At the ML-r2SCAN+rVV10 level, Fr<sub>2</sub>BaZrSnAs<sub>4</sub> [P-6m2] shows a predicted direct-gap volume deformation potential a<sub>V</sub> of -0.65 eV.